Predictions of a model fitted to DFT (not calculations)

amorphous GeAsSe (atomic ratio Ge:As:Se = 18:47:35) | an ML model of a learned potential | mass density (ρ): 4.4 g/cm^3